Machine-learning estimates, not calculations

cubic diamond (C), F(i)-Na(i) complex | ML-DFT-HSE06 | binding energy (positive if they attract) (between neutral defects) 6.93 eV
ZnGaInO4 (space group P2/m), Ca(Zn)-N(O) complex, an ordered alloy | ML-estimated DFT-HSE06 | binding energy (positive if they attract) (Ca_Zn(0) + N_O(+4) → Ca_Zn–N_O(+4)) -0.33 eV
zinc-blende GaP (space group F-43m), F(i)-H(i) complex | ML-estimated DFT-HSE06 | binding energy (positive if they attract) (between neutral defects) 2.59 eV
h-BN (space group P63/mmc), W on B's site next to interstitial O | surrogate DFT-HSE06 | binding energy (positive if they attract) (W_B(+2) + O_i(0) → W_B–O_i(+2)) 2.18 eV
corundum (Al2O3), Cu(i)-Na(i) complex | surrogate DFT-HSE06 | binding energy (positive if they attract) (Cu_i(+3) + Na_i(+1) → Cu_i–Na_i(+4)) -0.9 eV
alpha-quartz SiO2, C(i)-Cu(i) complex | surrogate DFT-HSE06 | binding energy (positive if they attract) (C_i(-2) + Cu_i(-1) → C_i–Cu_i(-3)) 0.23 eV
zinc-blende GaAs (space group F-43m), Cr(i)-N(i) complex | surrogate DFT-HSE06 | binding energy (positive if they attract) (Cr_i(+1) + N_i(-1) → Cr_i–N_i(0)) 1.24 eV
hexagonal La2O3 (space group P-3m1), Be on La's site next to Sn on La's site | ML-estimated DFT-HSE06 | binding energy (positive if they attract) (Fermi level at mid-gap) 0.51 eV
HfSiO4 (space group I41/amd), Nb on Hf's site next to Y on Hf's site | ML-estimated DFT-HSE06 | binding energy (positive if they attract) (between neutral defects) 3.79 eV
ZB InP, Be(In)-Cu(i) complex | surrogate DFT-HSE06 | binding energy (positive if they attract) (Be_In(-1) + Cu_i(+1) → Be_In–Cu_i(0)) 0.55 eV
cubic In2O3, Hf(In)-Si(O) complex | ML-estimated DFT-HSE06 | binding energy (positive if they attract) (Fermi level at the conduction band's bottom) 0.34 eV
m-ZrO2, C(O)-V(Zr) complex | estimated DFT-HSE06 | binding energy (positive if they attract) (C_O(+2) + v_Zr(-4) → C_O–v_Zr(-2)) 3.85 eV
ferroelectric orthorhombic HfO2, B(Hf)-Ti(Hf) complex | ML-DFT-HSE06 | binding energy (positive if they attract) (B_Hf(+2) + Ti_Hf(+1) → B_Hf–Ti_Hf(+3)) 0.41 eV
β-Si3N4, Be(Si)-Ca(Si) complex | ML-estimated DFT-HSE06 | binding energy (positive if they attract) (Be_Si(-2) + Ca_Si(-2) → Be_Si–Ca_Si(-4)) -1.91 eV
3C-SiC, Sb(C)-Sb(Si) complex | surrogate DFT-HSE06 | binding energy (positive if they attract) (Sb_C(+1) + Sb_Si(+1) → Sb_C–Sb_Si(+2)) -0.9 eV
wurtzite GaN (space group P63mc), interstitial Ga next to interstitial Ga | ML-DFT-HSE06 | binding energy (positive if they attract) (Fermi level at the valence band's top) -4.11 eV
2H-MoS2 (space group P63/mmc), As on S's site next to Mg on Mo's site | ML-estimated DFT-HSE06 | binding energy (positive if they attract) (As_S(0) + Mg_Mo(0) → As_S–Mg_Mo(0)) 1.07 eV
CuAu-I ordered In0.5Ga0.5As, Ba(In)-Be(Ga) complex, an ordered alloy | estimated DFT-HSE06 | binding energy (positive if they attract) (between neutral defects) 0.65 eV
B4 ZnO, F(i)-Ni(i) complex | estimated DFT-HSE06 | binding energy (positive if they attract) (Fermi level at the conduction band's bottom) 0.54 eV
β-Ga2O3 (space group C2/m), C(Ga)-Ti(Ga) complex | ML-DFT-HSE06 | binding energy (positive if they attract) (C_Ga(+1) + Ti_Ga(0) → C_Ga–Ti_Ga(+1)) 0.31 eV
ordered Hf0.5Zr0.5O2 (space group Pc), Na(Hf)-N(i) complex, an ordered alloy | ML-predicted DFT-HSE06 | binding energy (positive if they attract) (Fermi level at mid-gap) 0.81 eV
diamond cubic Si (space group Fd-3m), Ag(Si)-Mn(i) complex | ML-DFT-HSE06 | binding energy (positive if they attract) (between neutral defects) 2.03 eV
fluorite CaF2, As(Ca)-Y(Ca) complex | estimated DFT-HSE06 | binding energy (positive if they attract) (between neutral defects) 3.94 eV
rhombohedral perovskite AlLaO3, Na(La)-Fe(i) complex | ML-predicted DFT-HSE06 | binding energy (positive if they attract) (Na_La(-2) + Fe_i(0) → Na_La–Fe_i(-2)) 0.39 eV